Machine-learning estimates, not calculations

estimated r2SCAN+rVV10 gives I4/mmm ZrAl3(101) on P63/mmc Ti(0001) an ideal work of separation of 3.77 J m⁻².
estimated r2SCAN+rVV10 predicts that P63/mmc Sm(0001) on Fddd TiSi2(010) has an ideal work of separation of 2.76 J m⁻².
estimated r2SCAN+rVV10 predicts that Al3Sc(111) on an Y-terminated yttrium diboride (11−21) (aluminium diboride structure) substrate (remark: this method has passed no lab check, and failed one on pairs that react) has an ideal work of separation of 1.77 J m⁻².
estimated r2SCAN+rVV10 predicts that a film of diniobium carbide (100) on AlTi4N3(0001) has an ideal work of separation of 3.62 J m⁻².
estimated r2SCAN+rVV10 gives P-3m1 CaMg2N2(10-11) on P2/c MgWO4(010) an ideal work of separation of 0.88 J m⁻².
estimated r2SCAN+rVV10 predicts that Fm-3m ScSb(100) on F-43m InAs(110) (remark: this method failed a lab check: work of separation) has an ideal work of separation of 0.82 J m⁻².
estimated r2SCAN+rVV10 gives a film of Nb3B4(001) on lithium hexafluorozirconate (10-11) (remark: this method failed a lab check: work of separation) an ideal work of separation of 0.47 J m⁻².
estimated r2SCAN+rVV10 gives a film of MgPd(111) on zirconium(0001) an ideal work of separation of 3.35 J m⁻².
estimated r2SCAN+rVV10 gives a film of iron diselenide (010) on CaMg2Sb2(10-11) an ideal work of separation of 0.51 J m⁻².
estimated r2SCAN+rVV10 gives a film of InGaO3(11-20) on barium zincate (01-12) an ideal work of separation of 1.82 J m⁻².
estimated r2SCAN+rVV10 gives a film of hexagonal niobium nitride (10-10) on indium phosphide (110) (remark: this method failed a lab check: work of separation) an ideal work of separation of 0.54 J m⁻².
estimated r2SCAN+rVV10 predicts that a film of Nb4N5(100) on calcium sulfate (100) (remark: this method failed a lab check: work of separation) has an ideal work of separation of 0.88 J m⁻².
estimated r2SCAN+rVV10 gives a film of lutetium monosulfide (100) on CaAg(001) an ideal work of separation of 1.11 J m⁻².
estimated r2SCAN+rVV10 predicts that a film of rhenium(0001) on Ba3As2O8(01-12) (remark: this method failed a lab check: work of separation) has an ideal work of separation of 0.85 J m⁻².
estimated r2SCAN+rVV10 predicts that Pa-3 CuS2(100) on F-43m CdS(100) (remark: this method failed a lab check: work of separation) has an ideal work of separation of 0.54 J m⁻².
estimated r2SCAN+rVV10 predicts that CuAu(101) on a dititanium nitride (110) (anti-rutile structure) substrate (remark: this method has passed no lab check, and failed one on pairs that react) has an ideal work of separation of 3.1 J m⁻².
estimated r2SCAN+rVV10 predicts that I41/a SrAu2O4(100) on C2/m As2Te3(100) has an ideal work of separation of 1.38 J m⁻².
estimated r2SCAN+rVV10 predicts that a film of YNi2(111) on praseodymium hexaboride (111) has an ideal work of separation of 2.64 J m⁻².
estimated r2SCAN+rVV10 gives a film of vanadium aluminum carbide (0001) on NdZn(110) an ideal work of separation of 3.25 J m⁻².
estimated r2SCAN+rVV10 predicts that a film of RbHoS2(11-20) on lead chloride (001) has an ideal work of separation of 0.5 J m⁻².
estimated r2SCAN+rVV10 gives a film of LuPd(110) on SmRh(100) an ideal work of separation of 3.43 J m⁻².
estimated r2SCAN+rVV10 gives a film of SrGa4(112) on fcc cobalt(100) an ideal work of separation of 2.71 J m⁻².
estimated r2SCAN+rVV10 gives P42/mnm CrO2(110) on Imma Zn2SnO4(010) [spinel (110)] (remark: this method failed a lab check: work of separation) an ideal work of separation of 1.53 J m⁻².
estimated r2SCAN+rVV10 predicts that a film of YPt3(110) on Bi2TeO5(100) (remark: this method failed a lab check: work of separation) has an ideal work of separation of 1.47 J m⁻².
estimated r2SCAN+rVV10 gives CuPd(110) on a tungsten trioxide (001) (monoclinic tungsten trioxide structure) substrate (remark: this method failed a lab check: a work of adhesion's change between two substrates) an ideal work of separation of 0.73 J m⁻².
estimated r2SCAN+rVV10 gives a film of erbium antimonide (100) on SrMg2Bi2(0001) (remark: this method failed a lab check: work of separation) an ideal work of separation of 0.85 J m⁻².
estimated r2SCAN+rVV10 predicts that a film of osmium(0001) on tin dioxide (100) (remark: this method failed a lab check: work of separation) has an ideal work of separation of 1.89 J m⁻².
estimated r2SCAN+rVV10 predicts that a film of hafnium ditelluride (0001) on rhombohedral alumina(01-12) (remark: this method failed a lab check: work of separation) has an ideal work of separation of 0.4 J m⁻².
estimated r2SCAN+rVV10 gives a film of nickel monoboride (010) on Ba3As2O8(0001) (remark: this method failed a lab check: work of separation) an ideal work of separation of 0.4 J m⁻².
estimated r2SCAN+rVV10 predicts that a film of scandium trialuminide (100) on zirconium disilicide (010) has an ideal work of separation of 2.92 J m⁻².
estimated r2SCAN+rVV10 gives a film of scandium antimonide (100) on tantalum diantimonide (20-1) an ideal work of separation of 0.78 J m⁻².
estimated r2SCAN+rVV10 predicts that P63/mmc Dy(0001) on Pnma Nb2C(201) has an ideal work of separation of 3.56 J m⁻².